Learned estimates of DFT results for real and hypothetical materials (not simulated directly)

ML-r2SCAN+rVV10 predicts that C0.45H0.55 glass (density 2.050 g/cm³) (remark: a learned potential made the glass; the potential biases the coordination) has a mean coordination of 3.8.